{"formula": "Mg2FeNb2O8", "sg": "C2/c", "xc": "ML-r2SCAN+U", "remark": "without LO-TO splitting", "highest optical phonon frequency at Γ [cm⁻¹]": 822}
{"formula": "Al2AsS4", "sg": "P4/nnc", "xc": "ML-r2SCAN", "remark": "without LO-TO splitting", "highest optical phonon frequency at Γ [cm⁻¹]": 523}
{"formula": "SnSrO2S", "sg": "P4mm", "xc": "ML-r2SCAN", "remark": "without LO-TO splitting", "highest optical phonon frequency at Γ [cm⁻¹]": 584}
{"formula": "AcSr3Sb2N", "sg": "C222", "xc": "ML-r2SCAN", "remark": "without LO-TO splitting", "highest optical phonon frequency at Γ [cm⁻¹]": 389}
{"formula": "ZnPbTl2F4", "sg": "I-42m", "xc": "ML-r2SCAN", "remark": "without LO-TO splitting", "highest optical phonon frequency at Γ [cm⁻¹]": 368}
{"formula": "TlZnPdO2F3", "sg": "P4mm", "xc": "ML-r2SCAN+rVV10", "remark": "without LO-TO splitting", "highest optical phonon frequency at Γ [cm⁻¹]": 665}
{"formula": "Hf2V2Cu5As3", "sg": "P63/mmc", "xc": "ML-r2SCAN", "remark": "without LO-TO splitting", "highest optical phonon frequency at Γ [cm⁻¹]": 291}
{"formula": "Ba6TeS5", "sg": "C2/m", "xc": "ML-r2SCAN+rVV10", "remark": "without LO-TO splitting", "highest optical phonon frequency at Γ [cm⁻¹]": 211}
{"formula": "ZnMn6GeB8", "sg": "Fmm2", "xc": "ML-r2SCAN", "remark": "without LO-TO splitting", "highest optical phonon frequency at Γ [cm⁻¹]": 850}
{"formula": "Sr3SiC2O4", "sg": "Pnma", "xc": "ML-r2SCAN+D4", "remark": "without LO-TO splitting", "highest optical phonon frequency at Γ [cm⁻¹]": 1618}
{"formula": "Cs3GeTe3", "sg": "C2/c", "xc": "ML-r2SCAN", "remark": "without LO-TO splitting", "highest optical phonon frequency at Γ [cm⁻¹]": 241}
{"formula": "SrB2O4", "sg": "Pbcn", "xc": "ML-r2SCAN", "remark": "without LO-TO splitting", "highest optical phonon frequency at Γ [cm⁻¹]": 1574}
{"formula": "Mg2GeO4", "sg": "I4/mmm", "xc": "ML-r2SCAN", "remark": "without LO-TO splitting", "highest optical phonon frequency at Γ [cm⁻¹]": 742}
{"formula": "Na3Li2Cu3V4O12", "sg": "Cmcm", "xc": "ML-r2SCAN+U", "remark": "without LO-TO splitting", "highest optical phonon frequency at Γ [cm⁻¹]": 802}
{"formula": "GdFrS2", "sg": "R-3m", "xc": "ML-r2SCAN+rVV10", "remark": "without LO-TO splitting", "highest optical phonon frequency at Γ [cm⁻¹]": 266}
{"formula": "cotunnite-type MgH2", "xc": "ML-r2SCAN", "remark": "without LO-TO splitting", "highest optical phonon frequency at Γ [cm⁻¹]": 1486}
{"formula": "AgPt3", "sg": "Pm-3m", "xc": "ML-r2SCAN", "remark": "without LO-TO splitting", "highest optical phonon frequency at Γ [cm⁻¹]": 198}
{"formula": "RuCrNb2", "sg": "P4/mmm", "xc": "ML-r2SCAN", "remark": "without LO-TO splitting", "highest optical phonon frequency at Γ [cm⁻¹]": 284}
{"formula": "InYBa2Te5", "sg": "P1", "xc": "ML-r2SCAN", "remark": "without LO-TO splitting", "highest optical phonon frequency at Γ [cm⁻¹]": 194}
{"formula": "Cs2Pd3S4", "sg": "Fmmm", "xc": "ML-r2SCAN+rVV10", "remark": "without LO-TO splitting", "highest optical phonon frequency at Γ [cm⁻¹]": 350}
{"formula": "ordered In0.5Ga0.5S", "sg": "R3m", "xc": "ML-r2SCAN+rVV10", "remark": "without LO-TO splitting", "highest optical phonon frequency at Γ [cm⁻¹]": 341}
{"formula": "MgSr3Te4", "sg": "P-43m", "xc": "ML-r2SCAN+rVV10", "remark": "without LO-TO splitting", "highest optical phonon frequency at Γ [cm⁻¹]": 219}
{"formula": "Sm2Ti2SiO9", "sg": "P1", "xc": "ML-r2SCAN", "remark": "without LO-TO splitting", "highest optical phonon frequency at Γ [cm⁻¹]": 1003}
{"formula": "TiC2N4", "sg": "Pn-3m", "xc": "ML-HSE06", "remark": "without LO-TO splitting", "highest optical phonon frequency at Γ [cm⁻¹]": 2375}